# A fitted model's guesses (not simulated directly)

Calculations on Al4AsP3 (I-42m) (temperature: 300) with ML-r²SCAN yield a mean κ_lat at 300 K with no phonon–isotope scattering (r2SCAN phonon BTE) of 53 W/(m·K). With ML-r²SCAN, we obtain for a zirconium monosilicide/Ga2AsSb(001) Schottky junction a specific interfacial energy of 0.69 J/m². With ML-r²SCAN, we obtain for the Zn–Si exchange defect in O7Si2Sr2Zn (P-421m) (charge: 0) a defect formation energy E_form of a closely spaced antisite pair of 2.48 eV. With ML-r²SCAN with HSE06's shift, we obtain for Hf30.2Ti2Y1.3O66.4 glass (remark: a learned potential made the glass; this method failed a lab check) a predicted optical band gap Eg from the Tauc plot of 4.59 eV.